Estimated by a model fitted to DFT

Crystal; Symmetry; Case; Method; Remark; Transition level below conduction band (+7/+5) [eV]
monoclinic HfO2; P21/c; Al_Hf-Te_O pair; ML-estimated HSE06; shallow levels aren't counted; 5.1